Estimated by a model fitted to DFT

[surrogate r2SCAN] ZnSe (F-43m), Co migration by the interstitial mechanism, zinc-blende, charge +3: long-range migration barrier = 0.89 eV
[surrogate HSE06] BAs, Br_i carrying total charge -1, zinc-blende: migration barrier = 1.36 eV
[ML-r2SCAN] Ge (Fd-3m), interstitial K carrying total charge +1, diamond-cubic: migration enthalpy = 1.32 eV
[ML-estimated HSE06] SnO (P4/nmm), +3 state of diffusing Co interstitials, tetragonal: migration enthalpy = 0.83 eV